formula  theory  remark  Young modulus [GPa]
amorphous Y39B30Mg19Ti12 oxide  ML-r2SCAN+rVV10  a learned potential made the glass  101
amorphous Ge28Nb27Tl25La20 oxide  ML-r2SCAN+rVV10  a learned potential made the glass  56
tantalum-silicon glass (22 at.% Ta and 78 at.% Si, 1.967 g/cc)  ML-r2SCAN+rVV10  a learned potential made the glass  109
gallium-selenium-sulfur glass (3 at.% Ga, 64 at.% Se and 33 at.% S)  ML-r2SCAN+rVV10  a learned potential made the glass  11